Machine-learning estimates, not calculations

Crystal & Method & Remark & W$_{sep}$ [J/m2] \\
\hline
Y(0001) on a ZnWO$_{4}$(010) (wolframite type) substrate & surrogate r²SCAN+rVV10 & this method failed a lab check: a work of adhesion's change between two substrates & 2.76 \\